Learned estimates of DFT results (not simulated directly)

We ran ML-r²SCAN+rVV10 on RbAgPb₂Br₆ [R3, rhombohedral] and found that its effective mass of conduction electrons within the a–b plane is 1.2 m_0.